RuCoCaAs₂ (I4̄m2, No. 119)
functional: ML-DFT (r2SCAN)
plasma frequency: 3.42 eV

RuInZn₁₂La₄ (P3̄m1, No. 164)
functional: ML-DFT (r2SCAN)
plasma frequency: 2.82 eV

a-Al₀.₉Zr₀.₁N₁.₀₃ in contact with Si₃Ge
functional: ML-r2SCAN with hybrid band edges
remark: a learned potential made the glass; this method failed a lab check
electron barrier: 0.93 eV

Au₄Ca₂Sr (Immm, No. 71)
functional: ML-DFT (r2SCAN)
energy of formation: -0.83 eV/atom

film of In₂O₃ (110) [Ia3̄] on MoTe₂ (0001) [P6₃/mmc], fit 2
functional: ML-r2SCAN+rVV10 with HSE06 band edges
valence offset (film less substrate): -1.54 eV

SnAl₂Te (I4̄2d, No. 122)
functional: ML-DFT (r2SCAN)
hole mass: 0.48 m_e

glassy Al-Nb-La-O (cation ratio Al:Nb:La = 73:14:13)
functional: ML-r2SCAN+rVV10
remark: a learned potential made the glass
formation energy: -3.26 eV/atom

bismuth chloride oxide (P4/nmm, No. 129), Pb_Bi
functional: ML-r2SCAN+rVV10 with HSE06 band edges
remark: further charges may be stable
transition level above valence band (0/-1): 0.83 eV

V₂LuO₆ (P1̄, No. 2), (100) surface plane
functional: ML-r2SCAN+U
surface energy: 0.82 J/m2

Fe2ScSbS5 (P1)
functional: ML-r2SCAN+rVV10
remark: without LO-TO splitting
top optical phonon: 361 cm-1

Ag (001) on VN (001)
functional: ML-r2SCAN+rVV10
remark: this method failed a lab check
work of separation: 1.35 J/m²

Sc6CaZr7N14 (Pmmn), (011) surface
functional: ML-DFT (r2SCAN)
surface energy: 1.63 J/m2